Machine-learning estimates, not calculations

{"formula": "zircon, ZrSiO4", "case": "1NN complex of Hf substituting for Zr with an interstitial F atom", "xc": "ML-HSE06", "binding energy (positive if they attract) (Hf_Zr(0) + F_i(+1) → Hf_Zr–F_i(+1)) [eV]": 0.14}